Machine-learning estimates, not calculations

We ran surrogate r2SCAN+rVV10 on Pm-3m Cu3Au (110) on top of Fd-3m Si (110) (remark: this method failed a lab check: work of separation) and found that its ideal work of separation (W_sep) is 2.77 J/m2. We ran surrogate r2SCAN+rVV10 on P-6m2 MoP (0001) on top of P4/mmm MnPt (001) and found that its ideal work of separation (W_sep) is 4.5 J/m2.